Estimates, from a fitted model

# ML-estimated formation enthalpy per atom [eV atom⁻¹]; ML-estimated θ_D [K]; ML-estimated total thermal conductivity [W/(cm K)]
GaY2: -0.56 276 0.052
RbCuF3: -2.39 303 0.0203
Ca3In2N4 (C2/c): -0.73 422 0.051
CaO5SrY2: -3.61 473 0.0197
O7Sc2Zr2: -3.79 643 0.0249
Co2MoSi: -0.35 412 0.200
Br2CO3: -0.28 155 0.0226
O9Si4Sr: -3.21 633 0.0253
Li2Tb2GaOF9: -3.67 393 0.0182
CrO5Te: -1.52 468 0.073
MgAl2: -0.04 443 1.49
triberyllium diphosphide: -0.49 751 0.196
chromium diarsenide: -0.22 431 0.064
CeCr2: 0.06 232 0.090
O5Rb4V: -2.17 210 0.0095
Cu8SiTe6: -0.16 211 0.0111